Neural-network predictions for possibly hypothetical materials:

Calculations on alpha-HfNCl with ML-r2SCAN+rVV10 yield a widest phononic band gap of 50 cm-1. Calculations on HgNa2GeTe4 (P1) with ML-r2SCAN+rVV10 yield a widest phononic band gap of 27 cm-1. Calculations on PdBaSi3 (I4mm) with ML-r²SCAN yield a widest phononic band gap of 15 cm-1. With ML-r²SCAN, we obtain for Gd3Bi2O6F3 (C2/c) a widest phononic band gap of 6 cm-1. With ML-r²SCAN, we obtain for BeRb2H4 (Pnn2) a widest phononic band gap of 529 cm-1. With ML-r2SCAN+U, we obtain for Co2La2BaPoO8 (P2_1/m) a widest phononic band gap of 1 cm-1. Calculations on Ti3Cd2O8 (C2/m) with ML-r²SCAN yield a widest phononic band gap of 0 cm-1. Calculations on PaVIrO6 (P-31c) with ML-r²SCAN yield a widest phononic band gap of 29 cm-1. With ML-r²SCAN, we obtain for V4SnO12 (C2) a widest phononic band gap of 104 cm-1. Calculations on Mn2RbPH2 (Cmcm) with ML-r²SCAN yield a widest phononic band gap of 723 cm-1. Calculations on VTiO4 (C2/m) with ML-r2SCAN+U yield a widest phononic band gap of 21 cm-1. With ML-r²SCAN, we obtain for BaAuSeF (Cmme) a widest phononic band gap of 13 cm-1. Calculations on Zn2SrKTeF4 (P4/nmm) with ML-r²SCAN yield a widest phononic band gap of 0 cm-1. With ML-r²SCAN, we obtain for ScMgLiTe3 (P6_322) a widest phononic band gap of 11 cm-1. With ML-r²SCAN, we obtain for Mg3B12H12I (R-3m) a widest phononic band gap of 1506 cm-1. Calculations on Al2SrBa2As4 (C2/m) with ML-r2SCAN+rVV10 yield a widest phononic band gap of 55 cm-1. Calculations on Ba2GdB2O6Cl (P2_1/m) with ML-r²SCAN yield a widest phononic band gap of 229 cm-1. With ML-r2SCAN+rVV10, we obtain for K3ClF2 (Immm) a widest phononic band gap of 0 cm-1. With ML-r2SCAN+rVV10, we obtain for Zn6As2Se3 (I-4m2) a widest phononic band gap of 0 cm-1. Calculations on C16H11OCl (P1) with ML-r²SCAN yield a widest phononic band gap of 1334 cm-1. With ML-r²SCAN, we obtain for Cu2SiSe3 (Cmc2_1) a widest phononic band gap of 92 cm-1. With ML-r2SCAN+rVV10, we obtain for YCl3 (C2/m) a widest phononic band gap of 28 cm-1. With ML-r²SCAN, we obtain for HgSnLuYO6 (Pnnm) a widest phononic band gap of 12 cm-1. Calculations on GaRuNb (P6_3/mmc) with ML-r²SCAN yield a widest phononic band gap of 0 cm-1. With ML-r2SCAN+U, we obtain for MoWO4 (Pmc2_1) a widest phononic band gap of 20 cm-1. Calculations on Sn7Pd3 (Im-3m) with ML-r²SCAN yield a widest phononic band gap of 0 cm-1. Calculations on IOF3 (P2_12_12_1) with ML-r2SCAN+rVV10 yield a widest phononic band gap of 112 cm-1. Calculations on CeRbF4 (Pnma) with ML-r2SCAN+U yield a widest phononic band gap of 3 cm-1. With ML-r²SCAN, we obtain for SrAgS2N8 (P-1) a widest phononic band gap of 628 cm-1. With ML-r²SCAN, we obtain for ZnNaAs (R3m) a widest phononic band gap of 0 cm-1. Calculations on AlTlAs2 (P-4m2) with ML-r2SCAN+rVV10 yield a widest phononic band gap of 83 cm-1. Calculations on W2Rh7In3Mn5 (Cm) with ML-r²SCAN yield a widest phononic band gap of 0 cm-1.